{"compound": "trigonal RaTi(PO₄)₂", "space_group": "P3̄", "method": "ML-r2SCAN meta-GGA", "remark": "without LO-TO splitting", "highest phonon wavenumber at q = 0 (without LO–TO splitting) [1/cm]": 1185}